| Formula | Space group | Functional | Remark | Predicted excess of the optical onset over the energy gap [eV] |
|---|---|---|---|---|
| RaSm2Se4 | C2221 | ML-r²SCAN+rVV10 shifted to the HSE06 gap | 4f levels left out | 0.534 |